Learned estimates of DFT results for known or invented materials

La$_4$ScAg$_3$ (Pmmm); ML-DFT-r2SCAN; direction-averaged coefficient of linear thermal expansion (CLTE) at 300 K 13.3 ×10⁻⁶ K⁻¹